Learned estimates of DFT results for possibly hypothetical materials

With ML-r²SCAN, we obtain for MgPd₄Mn₂Sn (space group P4/mmm, No. 123) a highest plasma frequency of 6.25 eV. Calculations on Sc₃Ta₆Ni₃Se₆S₁₆ (space group C2/m, No. 12) with ML-r2SCAN+rVV10 yield a highest plasma frequency of 1.86 eV. Calculations on Ca₃Ag₇Si₂ (space group Pmm2, No. 25) with ML-r²SCAN yield a highest plasma frequency of 4.70 eV. With ML-r²SCAN, we obtain for Ca₂AgGa₆ (space group Imm2, No. 44) a highest plasma frequency of 5.11 eV. With ML-r²SCAN, we obtain for Ca₂Ga₅Al₃ (space group Ibam, No. 72) a highest plasma frequency of 5.07 eV. Calculations on HfCu4Zn5 (space group P4/mmm) with ML-r²SCAN yield a highest plasma frequency of 7.23 eV. With ML-r²SCAN, we obtain for Al₄RuN₂ (space group Cmcm, No. 63) a highest plasma frequency of 4.69 eV. With ML-r²SCAN, we obtain for Sc₄CuRh₂Zn (space group R3̄m, No. 166) a highest plasma frequency of 5.01 eV.